Estimated by a model fitted to DFT

Q: What does ML-predicted r2SCAN+rVV10 give for SrNb2O6(011)/tetragonal PbTiO3(100)?
A: The work of separation is 1.3 J/m².

Task: estimate the ML-predicted r2SCAN+rVV10 result for LaCd(110)/VNi3(101).
Answer: work of separation 3.5 J/m²

Q: What does ML-predicted r2SCAN+rVV10 give for ZrMo2(100)/BiO2(100) (remark: this method failed a lab check: work of separation)?
A: The work of separation is 7.7 J/m².

Task: estimate the ML-predicted r2SCAN+rVV10 result for IrO2(101)/HoTl(111).
Answer: work of separation 4.5 J/m²

Q: What does ML-predicted r2SCAN+rVV10 give for Imma BaAg2(112) on I41/amd Sn(110)?
A: The work of separation is 1.4 J/m².

Task: estimate the ML-predicted r2SCAN+rVV10 result for P63/mmc Zr2InN(0001) on Pm-3m YbHg(110).
Answer: work of separation 2.5 J/m²

Q: What does ML-predicted r2SCAN+rVV10 give for Pa(110)/CuInSe2(110) (remark: this method failed a lab check: work of separation)?
A: The work of separation is 2.2 J/m².

Q: What does ML-predicted r2SCAN+rVV10 give for Co2MnAl(100)/FePt(100)?
A: The work of separation is 5.3 J/m².